Machine-learning estimates, not calculations

compound; space group; case; functional; remark; result
HZO; Pc, #7; Zr_O–v_O pair, long-range-ordered alloy; ML-DFT-HSE06; shallow levels aren't counted; ε(2+/+) − E_v 3.86 eV
polar orthorhombic hafnium oxide; Pca2₁, #29; nitrogen–vacancy pair moving on the oxygen sublattice, q=+1; estimated DFT-HSE06; -; migration barrier 1.28 eV